Estimates for ideal, clean interfaces

Q: What does estimated r2SCAN+rVV10 give for Zn(0001) on top of TiSi(210) (FeB type) (remark: this method has passed no lab check, and failed one on pairs that react)?
A: The work of separation is 1.9 J/m².

Q: What does estimated r2SCAN+rVV10 give for a VTc(110) [Pm-3m]/ScGe(001) [Cmcm] junction?
A: The work of separation is 3.3 J/m².

Task: estimate the estimated r2SCAN+rVV10 result for a HoTl(110) [Pm-3m]/BaMoO4(101) [I41/a] junction (remark: this method failed a lab check: work of separation).
Answer: work of separation 1 J/m²

Q: What does estimated r2SCAN+rVV10 give for Fm-3m Al(110) on P6/mmm ScB2(0001)?
A: The work of separation is 3.7 J/m².

Task: estimate the estimated r2SCAN+rVV10 result for R-3m PtCoO2(0001) on Fm-3m ZrB12(110).
Answer: work of separation 5.8 J/m²

Q: What does estimated r2SCAN+rVV10 give for a TiGa3(112) [I4/mmm]/Be(10-10) [P63/mmc] junction?
A: The work of separation is 2.6 J/m².

Task: estimate the estimated r2SCAN+rVV10 result for Co(0001) on Ta2Si(101) (CuAl2 structure) (remark: this method has passed no lab check, and failed one on pairs that react).
Answer: work of separation 4.2 J/m²

Task: estimate the estimated r2SCAN+rVV10 result for Sb(0001) on top of PbWO4(101) (scheelite type) (remark: this method failed a lab check: a work of adhesion's change between two substrates).
Answer: work of separation 0.2 J/m²

Task: estimate the estimated r2SCAN+rVV10 result for F-43m BeTe(110) on R-3m SmSI(0001).
Answer: work of separation 0.2 J/m²

Task: estimate the estimated r2SCAN+rVV10 result for Fm-3m CoSi2(110) on P42/mnm ZnF2(100) (remark: this method failed a lab check: work of separation).
Answer: work of separation 1.2 J/m²

Task: estimate the estimated r2SCAN+rVV10 result for a ScAs(100) [Fm-3m]/CdSe(100) [F-43m] junction (remark: this method failed a lab check: work of separation).
Answer: work of separation 0.5 J/m²

Q: What does estimated r2SCAN+rVV10 give for a CaGa4O7(110) [C2/c]/CaF2(110) [Fm-3m] junction?
A: The work of separation is 1.3 J/m².

Q: What does estimated r2SCAN+rVV10 give for P63/mmc Ta2GaC(0001) on Pm-3m YZn(110)?
A: The work of separation is 3.5 J/m².

Task: estimate the estimated r2SCAN+rVV10 result for Re(0001) on top of Sn-ended SrSnO3(010) (orthorhombic perovskite type) (remark: this method failed a lab check: a work of adhesion's change between two substrates).
Answer: work of separation 2.4 J/m²

Task: estimate the estimated r2SCAN+rVV10 result for a SrHg(100) [Pm-3m]/MgO(100) [Fm-3m] junction (remark: this method failed a lab check: work of separation).
Answer: work of separation 0.5 J/m²

Task: estimate the estimated r2SCAN+rVV10 result for a Fe3Al(111) [Fm-3m]/GaS(0001) [P63/mmc] junction (remark: this method failed a lab check: work of separation).
Answer: work of separation 1 J/m²